Output of a DFT surrogate for known or invented materials (not calculations):

When KAsP2O8 (space group P-3) is calculated with ML-r2SCAN+SOC, the r2SCAN gap with the coupling is 4.2 eV. When Li2BaCaSb2 (space group P-3m1, trigonal) is calculated with ML-r2SCAN+SOC, the r2SCAN gap with the coupling is 0.6 eV.